Surrogate-model predictions

Task: estimate the ML-estimated r2SCAN+rVV10 result for Sb2Se3(100) [Pnma] with a FeB(210) [Pnma] overlayer (remark: this method failed a lab check: work of separation).
Answer: work of separation per unit area 1.12 J m-2

Task: estimate the ML-estimated r2SCAN+rVV10 result for Fm-3m Ac(100) on P21 HfZrO4(001) [ferroelectric hafnia (100)] (remark: this method failed a lab check: work of separation).
Answer: work of separation per unit area 1.66 J m-2